Surrogate-model predictions

| Compound | Symmetry | System | Method | Remark | Result |
|---|---|---|---|---|---|
| corundum (Al2O3) | - | nearest-neighbor pair of tantalum at an aluminum site and phosphorus at an oxygen site | surrogate HSE06 | - | binding energy (positive if they attract) (P_O(+5) + Ta_Al(+2) → P_O–Ta_Al(+7)) -2.75 eV |
| β-Si3N4 | - | complex of a Sr_Si substitution and a Cr interstitial | estimated HSE06 | shallow levels aren't counted | transition level above valence band (0/-1) 2.89 eV |
| cubic BAs | F-43m | interstitial Li atom adjacent to an extra Fe atom between lattice sites | ML-HSE06 | - | binding energy (positive if they attract) (between neutral defects) 0.32 eV |
| 2H-WS2 | P63/mmc | complex of an Ag atom occupying a W site and interstitial Cr | estimated HSE06 | - | binding energy (positive if they attract) (Ag_W(-2) + Cr_i(+1) → Ag_W–Cr_i(-1)) 2.4 eV |
| ZrO2 | - | mobile interstitial Mo, q = +4, monoclinic | ML-estimated r2SCAN | - | kinetic barrier to long-range diffusion 2.27 eV |
| cubic diamond (C) | - | interstitial vanadium atom paired with substitutional germanium | ML-estimated HSE06 | - | association energy (energy cost of separating the pair) for (Ge_C–vanadium_i)^• formed from Ge_C^× + vanadium_i^• 0.55 eV |
| wurtzite GaN | - | carbon replacing a gallium atom next to antimony in place of one gallium atom | estimated HSE06 | shallow levels aren't counted | +3/+2 charge-state transition energy above the VBM 2.2 eV |
| BeO | - | interstitial W atom in charge state 0, wurtzite | ML-estimated r2SCAN | - | rate-limiting migration barrier 1.97 eV |
| Y2O3 | Ia-3 | Hf interstitial in charge state 0, bixbyite | ML-estimated HSE06 | - | activation energy for migration 1.84 eV |
| zircon, ZrSiO4 | - | In_Zr substitutional defect and a single H interstitial on neighbouring sites | ML-predicted HSE06 | - | binding energy for all-neutral constituents 5.97 eV |
| TiO2 | P42/mnm | Br migration by the vacancy mechanism, rutile, on O's site, paired with a vacancy of O, charge +3 | ML-estimated r2SCAN | - | hopping barrier for long-range diffusion 1.74 eV |
| 3C-SiC | - | vanadium interstitial migration, q=+2 | surrogate DFT (r2SCAN) | - | migration barrier 2.78 eV |